Machine-learning estimates, not calculations

Task: estimate the ML-r2SCAN+rVV10 result for LaPd3(100) [Pm-3m] grown on ZnSb(010) [Pbca] (remark: this method failed a lab check: work of separation).
Answer: interfacial work of separation 2.2 J/m²

Q: What does ML-r2SCAN+rVV10 give for Pt(110) [Fm-3m] grown on CuAlTe2(110) [I-42d] (remark: this method failed a lab check: work of separation)?
A: The interfacial work of separation is 2.5 J/m².

Q: What does ML-r2SCAN+rVV10 give for Na(110) [Im-3m] grown on Si2N2O(110) [Cmc21] (remark: this method failed a lab check: work of separation)?
A: The interfacial work of separation is 1.5 J/m².

Q: What does ML-r2SCAN+rVV10 give for TiAl3(001) [I4/mmm] grown on Nb3Au(100) [Pm-3n]?
A: The interfacial work of separation is 4.2 J/m².

Q: What does ML-r2SCAN+rVV10 give for Fm-3m NiSi2(110) on Im-3m Li(110)?
A: The interfacial work of separation is 2 J/m².

Task: estimate the ML-r2SCAN+rVV10 result for Hf5Si3(0001) [P63/mcm] grown on TlInS2(0001) [P63/mmc] (remark: this method failed a lab check: work of separation).
Answer: interfacial work of separation 1.7 J/m²

Task: estimate the ML-r2SCAN+rVV10 result for a Pt(111)/molybdenum disilicide-structured MoSi2(101) stack (remark: this method has passed no lab check, and failed one on pairs that react).
Answer: interfacial work of separation 4.5 J/m²

Task: estimate the ML-r2SCAN+rVV10 result for Ta2Se(001) [P4/nmm] grown on CuAu3(110) [Pm-3m].
Answer: interfacial work of separation 0.9 J/m²

Task: estimate the ML-r2SCAN+rVV10 result for PdF4(110) [Fdd2] grown on WSe2(0001) [P63/mmc].
Answer: interfacial work of separation 0.5 J/m²

Q: What does ML-r2SCAN+rVV10 give for PtTe(0001) [R-3m] grown on ZrTe5(010) [Cmcm]?
A: The interfacial work of separation is 0.3 J/m².

Q: What does ML-r2SCAN+rVV10 give for BaAg5(11-21) [P6/mmm] grown on Sr3SiO5(110) [P4/ncc] (remark: this method failed a lab check: work of separation)?
A: The interfacial work of separation is 1.3 J/m².

Q: What does ML-r2SCAN+rVV10 give for V2AlC(0001) [P63/mmc] grown on GaPO4(0001) [P3121] (remark: this method failed a lab check: work of separation)?
A: The interfacial work of separation is 3 J/m².

Q: What does ML-r2SCAN+rVV10 give for Mo2GaC(10-12) [P63/mmc] grown on Ca2Si(100) [Pnma] (remark: this method failed a lab check: work of separation)?
A: The interfacial work of separation is 1.9 J/m².

Q: What does ML-r2SCAN+rVV10 give for TiAl(101) on TiAl-ended Ti3AlN(001) (antiperovskite structure) (remark: this method has passed no lab check, and failed one on pairs that react)?
A: The interfacial work of separation is 3.1 J/m².

Q: What does ML-r2SCAN+rVV10 give for P63/mmc Nd(0001) on Pm-3n Nb3Au(111)?
A: The interfacial work of separation is 3 J/m².

Task: estimate the ML-r2SCAN+rVV10 result for CuAl(10-1) [C2/m] grown on NiSb(10-10) [P63/mmc].
Answer: interfacial work of separation 2.3 J/m²